These calculated values have been blurred a little, so none is exact.

Modelling the Sc–H complex (Sc_Hf–H_i) in monoclinic HfO2 (P21/c) with approximate hybrid DFT (HSE06), one finds that the metastable transition level below conduction band (-1/-2) is 2.8 eV.
Within approximate hybrid DFT (HSE06), the binding energy (positive if they attract) (C_S(0) + Ti_Mo(-1) → C_S–Ti_Mo(-1)) for C on S's site next to Ti on Mo's site in 2H-MoS2 (P63/mmc) comes to -0.31 eV.
Estimated transition level above valence band (-1/-3) for Ga on As's site next to a vacancy of As in zinc-blende GaAs (F-43m) (remark: Ga_As–v_As(-3) can rearrange into a lower defect; Ga_As–v_As can rearrange into a lower defect) (approximate DFT (r2SCAN)): 0.66 eV.
The approximate DFT (r2SCAN) value of the upper bound on the migration barrier (in all three dimensions) for La migration by the interstitial mechanism in LiTaO3 (R3c, rhombohedral, charge +3) is 5.0 eV.
For the electron barrier from the lower sheet into the upper of the 2D heterostructure TeO2/phosphorene, approximate r2SCAN+rVV10 with HSE06 band edges yields about 0.78 eV.
Here the shift of the electron barrier for sample 4 of Si0.5Ge0.5 contacted by amorphous Ti0.33(Si,Ge)0.67 with the Si atom at site 2 of plane 4 (adjacent to 3 Ge and 1 Si) replaced by B is given by approximate HSE06+SOC as about 0.74 eV.
The electron barrier from the lower sheet into the upper for Mo0.75W0.25Se2 on WSTe, according to approximate r2SCAN+rVV10 with HSE06 band edges, is about -0.62 eV.
According to approximate hybrid DFT (HSE06), the binding energy (positive if they attract) (between neutral defects) for the Ca–Sr complex (Ca_Hf–Sr_Hf) in m-HfO2 (remark: the host may rearrange around Ca_Hf–Sr_Hf(0); the host may rearrange around Ca_Hf(0); the host may rearrange around Sr_Hf(0)) equals 0.96 eV.
Within the approximate r2SCAN+rVV10 with HSE06 band edges approximation, the valence offset (film less substrate) for the P21/c Ag2SiS3 (001)/P42/mnm Bi2MgO6 (100) interface takes the value about 1.43 eV.
With the approximate DFT (r2SCAN) functional, the upper bound on the migration barrier (in all three dimensions) for K migration by the interstitial mechanism in Ga2O3 (C2/m, β-phase, charge +1) works out to about 2.58 eV.
For a Σ5(310) grain boundary in Mo with O in hole 1 and C in hole 3 and C for its tight atom, approximate LDA (Quantum ESPRESSO, on a learned potential's structure) gives the segregation energy per defect as -1.87 eV.
We report the approximate r2SCAN+rVV10 with HSE06 band edges electron barrier from the lower sheet into the upper for the 2D heterostructure BiOBr/In2Se3-oct as 0.4 eV.
The predicted hole barrier for the interface between ScPd3 and ZnS (110) (remark: this method failed its lab check), using approximate r2SCAN with HSE06 band edges, is 2.22 eV.
Turning to the Y–Zr complex (Y_Al–Zr_Al) in AlN, the approximate DFT (r2SCAN) lowest energy found relative to the nearest pair (charge +1, 4.37 Å apart) amounts to 0.08 eV.
The approximate hybrid DFT (HSE06) result for the binding energy (positive if they attract) (Fermi level at the conduction band's bottom) of the Cl–S complex (Cl_O–S_O) in beta-Ga2O3 (C2/m) is -0.2 eV.
